# Approximate values from a learned model (not simulated directly)

When Mg$_2$Co$_3$O$_8$ (P$\bar{1}$) is calculated with ML-r2SCAN (remark: without LO-TO splitting), the highest zone-center phonon frequency is 704 cm⁻¹.
When Pnma FeB(210) on Fm-3m KH(100) is calculated with ML-r2SCAN+rVV10 (remark: this method failed a lab check), the work of separation is 0.80 J/m².